These calculated values have been blurred a little, so none is exact

Crystal & Case & Theory & 0/-1 level relative to the VBM [eV] \\
\hline
2H-AlN & C_N substitution next to a Zn_Al substitution & approximate HSE06 & 1.89 \\